Approximate values from a learned model for possibly hypothetical materials (not calculations)

ML-DFT-r2SCAN run on AlGa2Fe [Cmmm], neutral V(Fe), Fe-rich regime finished: defect formation energy = 1.66 eV
ML-DFT-HSE06 run on LaAuO3 [Pbcm] finished: predicted band gap = 3.53 eV
ML-DFT-r2SCAN run on GdZn2PN4 [P6_3/mmc] finished: predicted band gap = 2.02 eV
ML-HSE06 + spin-orbit coupling run on InP/AlxGa1−xSb (x = 0.4375) heterojunction (substrate: InP(001)) (remark: this method failed a lab check) finished: ΔE_v (InP relative to Al0.4375Ga0.5625Sb) = -1.11 eV
ML-DD-RSH-CAM run on LaGeAsO6 [P312], O vacancy (remark: further charges may be stable) finished: trap level E_t − E_v (+/0) = 4.23 eV
ML-HSE06 on a learned potential's paths run on SrBiO4B [Pnma], Sr(i) diffusion, ion charge: 2, path: the easiest finished: diffusion barrier = 0.30 eV
ML-r²SCAN+U run on SrMgFe2Th2(PO4)6 [R3] finished: bulk modulus K = 99 GPa
ML-DFT-r2SCAN run on SrY2O4 [Cmc21] finished: high-frequency relative permittivity = 3.84
ML-DFT-HSE06 run on Bi3YO6 [Pa-3] finished: high-frequency relative permittivity = 4.78
ML-DFT-r2SCAN run on Mo15C16(010) [Cm] finished: γ_surf = 3.28 J m⁻²
ML-DFT-r2SCAN run on SrPr2O4 [Cmcm] finished: hole effective mass = 3.3 m_e
ML-r²SCAN+rVV10 with HSE06 band edges run on 1L-ZrS3 contacted by HfN(100) (remark: this method failed a lab check) finished: Φ_Bn = 0.14 eV
ML-HSE06 + spin-orbit coupling run on In0.75Ga0.25Sb/Al0.6875Ga0.3125Sb on In0.9375Ga0.0625Sb(001) (remark: this method failed a lab check) finished: ΔE_c (Al0.6875Ga0.3125Sb relative to In0.75Ga0.25Sb) = 0.62 eV
ML-r²SCAN+rVV10 with HSE06 band edges run on Fe(110) on Al5C3N(0001) (remark: this method failed a lab check) finished: Φ_Bn = 0.62 eV
ML-r²SCAN with HSE06 band edges run on GdB6 on Ga2AsP(001) (remark: this method failed a lab check; 4f levels left out) finished: Φ_Bn = 0.74 eV
ML-DFT-HSE06 run on GaNi4Hf4Ge2Sb [I-42m], V(Ga) (remark: further charges may be stable) finished: trap level E_t − E_v (0/−) = 0.55 eV
ML-DFT-r2SCAN run on Ta2Hf9Ca3N14 [Cccm] finished: formation enthalpy = -1.77 eV per atom
ML-r²SCAN+rVV10 with HSE06 band edges run on RbSiSe3 [P2_1/c], As(Se) (remark: further charges may be stable) finished: trap level E_t − E_v (0/−) = 1.27 eV
ML-DFT-r2SCAN run on Hf5N2 [C2/c] finished: shear modulus of elasticity = 91 GPa
ML-r²SCAN+U run on BiFe3O6 [Ia-3] finished: predicted band gap = 1.76 eV
ML-DFT-r2SCAN run on amorphous Y39Al36Si20B5 oxynitride with 15% N (remark: a learned potential made the glass) finished: static relative permittivity = 11.9
ML-r²SCAN+rVV10 with HSE06 band edges run on SrCu2O2(100)/Cu2ZnSnS4(100) stack finished: ΔE_v (SrCu2O2 relative to Cu2ZnSnS4) = 0.01 eV
ML-r²SCAN+U run on CrCa2SbSe6 [P2_1/c], neutral V(Se), Se-rich regime finished: defect formation energy = 1.32 eV
ML-r²SCAN+U run on Na6CoO4 [P42/nmc] (remark: without LO-TO splitting) finished: maximum zone-center phonon frequency (no LO-TO splitting) = 555 cm^-1
ML-r²SCAN+D3 run on amorphous As54Ge46 (remark: a learned potential made the glass) finished: formation energy = -0.06 eV per atom
ML-DFT-r2SCAN run on Ba2InTaO6 [Fm-3m], neutral O vacancy, O-rich finished: defect formation energy = 5.28 eV
ML-HSE06 + spin-orbit coupling run on HgxZn1−xSe (x = 0.125)/Si1−xGex (x = 0.21875) heterojunction (substrate: Ge(110)) (remark: this method failed a lab check) finished: ΔE_c (Si0.78125Ge0.21875 relative to Hg0.125Zn0.875Se) = -0.08 eV
an ML model of a dielectric-dependent hybrid + spin-orbit coupling run on β-AlGaO3/β-(AlxGa1−x)2O3 (x = 0.75) heterojunction (substrate: β-Ga2O3(010)) (remark: this method failed a lab check) finished: ΔE_v (β-AlGaO3 relative to β-Al1.5Ga0.5O3) = 0.13 eV
ML-r²SCAN+U run on UBa2F8 [I4/mmm] finished: predicted band gap = 2.02 eV
ML-DFT-r2SCAN run on Ir solute in Al at 650 K finished: grain boundary segregation free energy = -0.63 eV
ML-r²SCAN+rVV10 with HSE06 band edges run on Pnma IrGe(001) on P63/mmc Na3P(10-10), fit 2 (remark: this method failed a lab check) finished: Φ_Bn = 0.08 eV
ML-r²SCAN+rVV10 run on P63mc BeO(10-10) on Pbam Ca2SnO4(010) (remark: this method failed a lab check) finished: work of separation (WoS) = 1.51 J m⁻²